Estimates from a network trained on simulations for known or invented materials

We ran ML-r2SCAN+U on CuPd2O5 in Cmcm and found that its hole mass (along c) is 3.3 m_e.